AlP(100) [F$\bar{4}$3m] grown on Ru(0001) [P6$_3$/mmc] was studied in ML-r²SCAN+rVV10 (remark: this method failed a lab check), where its interfacial work of separation equals 3.47 J/m^2.

Within ML-r²SCAN+rVV10, Pmmn Ag3Sn(001) on Pnma PrScO3(100) (remark: this method failed a lab check) is found to have an interfacial work of separation of 0.90 J/m^2.

ZnSe(110) [F$\bar{4}$3m] grown on Gd$_3$NbO$_7$(111) [Cmcm] was studied in ML-r²SCAN+rVV10 (remark: this method failed a lab check), where its interfacial work of separation equals 1.08 J/m^2.

SrAl$_4$O$_7$(100) [C2/c] grown on Sr$_2$Nb$_5$O$_9$(001) [P4/mmm] was studied in ML-r²SCAN+rVV10 (remark: this method failed a lab check), where its interfacial work of separation equals 1.63 J/m^2.

Within ML-r²SCAN+rVV10, Ar(100) [Fm$\bar{3}$m] grown on ZrSiSe(001) [P4/nmm] (remark: this method failed a lab check) is found to have an interfacial work of separation of 0.17 J/m^2.

Within ML-r²SCAN+rVV10, W(110) [Im$\bar{3}$m] grown on KMnF$_3$(111) [Pm$\bar{3}$m], fit 2 (remark: this method failed a lab check) is found to have an interfacial work of separation of 1.30 J/m^2.

Pd$_3$S(110) [Cmcm] grown on MoP(10$\bar{1}$0) [P$\bar{6}$m2] was studied in ML-r²SCAN+rVV10 (remark: this method failed a lab check), where its interfacial work of separation equals 2.87 J/m^2.

Within ML-r²SCAN+rVV10, Pbcn AlTaO4(010) on Fm-3m Cu(111), fit 3 (remark: this method failed a lab check) is found to have an interfacial work of separation of 1.19 J/m^2.

Within ML-r²SCAN+rVV10, P63/mmc Ti2AlC(0001) on F-43m AlP(110) (remark: this method failed a lab check) is found to have an interfacial work of separation of 3.10 J/m^2.

Pt$_3$Si(11$\bar{1}$) [C2/m] grown on La$_2$O$_3$(0001) [P$\bar{3}$m1] was studied in ML-r²SCAN+rVV10 (remark: this method failed a lab check), where its interfacial work of separation equals 1.46 J/m^2.

P-3m1 Ag2F(10-10) on F-43m NbFeSb(110) was studied in ML-r²SCAN+rVV10 (remark: this method failed a lab check), where its interfacial work of separation equals 2.48 J/m^2.

Within ML-r²SCAN+rVV10, Fm-3m ZrN(100) on P63/mmc NiAs(10-10) (remark: this method failed a lab check) is found to have an interfacial work of separation of 1.73 J/m^2.